Estimated by a model fitted to DFT

{"compound": "Ca(111) on TiAl-ended Ti3AlN(111) (antiperovskite structure)", "method": "estimated r2SCAN+rVV10", "remark": "this method has passed no lab check, and failed one on pairs that react", "ideal work of separation [J m⁻²]": 2.05}
{"compound": "Ru(0001)–ZrSi(111) interface", "method": "estimated r2SCAN+rVV10", "remark": "this method has passed no lab check, and failed one on pairs that react", "ideal work of separation [J m⁻²]": 4.08}